Output of a DFT surrogate:

compound; symmetry; system; functional; result
hexagonal K2Y2Hf7Zn4C2N12; P6_3mc; absolute temperature 300 K; ML-DFT (r2SCAN); monoisotopic lattice thermal conductivity 7.4 W/(m·K)
monoclinic MnAsO4·H2O; C2/c; absolute temperature 300 K; ML-r2SCAN+U; monoisotopic lattice thermal conductivity 5.7 W/(m·K)
triclinic Ge3WN6; P1; absolute temperature 300 K; ML-DFT (r2SCAN); monoisotopic lattice thermal conductivity 23.0 W/(m·K)
tetragonal K2SeS4; P4_12_12; absolute temperature 300 K; ML-r2SCAN+rVV10; monoisotopic lattice thermal conductivity 0.60 W/(m·K)
monoclinic SrNi2O4; P2_1/m; absolute temperature 300 K; ML-r2SCAN+U; monoisotopic lattice thermal conductivity 7.9 W/(m·K)
GaLuSeO6; P-421m; -; ML-DFT (r2SCAN); average LTC at 300 K excluding isotope scattering, from r2SCAN Boltzmann transport calculations 9.0 W/(m·K)
triclinic C14H15IO4S; P-1; temperature: 300; ML-DFT (r2SCAN); average LTC at 300 K excluding isotope scattering, from r2SCAN Boltzmann transport calculations 1.20 W/(m·K)
LaP3O9·3H2O; P-6; temperature: 300; ML-DFT (r2SCAN); average LTC at 300 K excluding isotope scattering, from r2SCAN Boltzmann transport calculations 1.60 W/(m·K)
monoclinic SrSc2F8; C2/m; -; ML-DFT (r2SCAN); average LTC at 300 K excluding isotope scattering, from r2SCAN Boltzmann transport calculations 2.96 W/(m·K)
triclinic Ca11Sc4Fe2N12O3; P-1; absolute temperature 300 K; ML-DFT (r2SCAN); monoisotopic lattice thermal conductivity 3.8 W/(m·K)
triclinic La2Si7O2; P1; temperature: 300; ML-DFT (r2SCAN); average LTC at 300 K excluding isotope scattering, from r2SCAN Boltzmann transport calculations 8.6 W/(m·K)
hexagonal Na8SnO6; P6_3cm; -; ML-DFT (r2SCAN); average LTC at 300 K excluding isotope scattering, from r2SCAN Boltzmann transport calculations 3.17 W/(m·K)
rhombohedral RbSbO3; R-3; temperature: 300; ML-DFT (r2SCAN); average LTC at 300 K excluding isotope scattering, from r2SCAN Boltzmann transport calculations 5.2 W/(m·K)
monoclinic Sr4Be5Te6S3; P2_1; temperature: 300; ML-r2SCAN+rVV10; average LTC at 300 K excluding isotope scattering, from r2SCAN Boltzmann transport calculations 1.23 W/(m·K)
monoclinic Ca2Cu2SiS2O10; C2; absolute temperature 300 K; ML-r2SCAN+U; monoisotopic lattice thermal conductivity 1.25 W/(m·K)
tetragonal Lu2Ga6Ge3Te3S4; I-42d; absolute temperature 300 K; ML-r2SCAN+rVV10; monoisotopic lattice thermal conductivity 3.4 W/(m·K)
rankinite (tricalcium disilicate); -; -; ML-DFT (r2SCAN); average LTC at 300 K excluding isotope scattering, from r2SCAN Boltzmann transport calculations 1.82 W/(m·K)
rhombohedral thulium cobaltite; R3m; absolute temperature 300 K; ML-r2SCAN+U; monoisotopic lattice thermal conductivity 14.4 W/(m·K)
tetragonal CaPb4Se5; I4/m; temperature: 300; ML-r2SCAN+rVV10; average LTC at 300 K excluding isotope scattering, from r2SCAN Boltzmann transport calculations 1.45 W/(m·K)
orthorhombic potassium aurate(III); Cmcm; absolute temperature 300 K; ML-DFT (r2SCAN); monoisotopic lattice thermal conductivity 5.6 W/(m·K)
tetragonal Hg2SnSiP4; I-4; absolute temperature 300 K; ML-DFT (r2SCAN); monoisotopic lattice thermal conductivity 2.00 W/(m·K)
monoclinic Ca3Mg2Cd3HgSb6; P2; absolute temperature 300 K; ML-r2SCAN+rVV10; monoisotopic lattice thermal conductivity 0.68 W/(m·K)
CsCoScS3; P1; at 300 K; ML-r2SCAN+rVV10; monoisotopic lattice thermal conductivity 1.79 W/(m·K)
cubic AlB6SbP2; F-43m; absolute temperature 300 K; ML-DFT (r2SCAN); monoisotopic lattice thermal conductivity 78 W/(m·K)